Q: What does ML-r²SCAN+rVV10 give for Cs2LiTlSb2 (space group Ibam, orthorhombic)?
A: The energy separation ΔE to the next valence band is 0.114 eV.

Task: estimate the ML-r2SCAN result for NaBaHf2F11 (space group I41/a, tetragonal).
Answer: energy separation ΔE to the next valence band 0.000 eV

Task: estimate the ML-r²SCAN+rVV10 result for Na6H5F (space group C2/m, monoclinic).
Answer: energy separation ΔE to the next valence band 0.034 eV

Q: What does ML-r2SCAN give for Rb4Au3Br (space group Im-3m, cubic)?
A: The energy separation ΔE to the next valence band is 1.426 eV.

Q: What does ML-r2SCAN give for Lu2SiGeO7 (space group P2/m)?
A: The energy separation ΔE to the next valence band is 0.010 eV.

Q: What does ML-r2SCAN give for AgBiCr4O14 (space group I4, tetragonal)?
A: The energy separation ΔE to the next valence band is 0.007 eV.

Q: What does ML-r²SCAN+rVV10 give for AlPSe4 (space group P-42c, tetragonal)?
A: The energy separation ΔE to the next valence band is 0.533 eV.

Q: What does ML-r²SCAN+rVV10 give for Cs4K2ThI6Br4 (space group P2/m, monoclinic)?
A: The energy separation ΔE to the next valence band is 0.009 eV.